Properties predicted by machine learning for real and hypothetical materials.

NaF(110) (rock salt type)–AgMg(110) interface by ML-r2SCAN+rVV10 (remark: this method failed a lab check) -> work of separation 0.74 J/m²
Y10La19 (P42/n), (210) surface by ML-BEEF-vdW, on RPBE's structures -> adsorption energy of H by BEEF-vdW -0.87 eV
amorphous Si0.7Hf0.3O2 on a single-layer MoTe2 substrate by ML-r2SCAN with hybrid band edges (remark: a learned potential made the glass; this method failed a lab check) -> electron barrier 2.16 eV
ZnS0.6875Te0.3125/Al0.875Ga0.125As0.8125P0.1875 on AlAs0.375P0.625(110) by ML-HSE06 + spin-orbit coupling (remark: this method failed a lab check) -> electron barrier from the first layer into the second -0.11 eV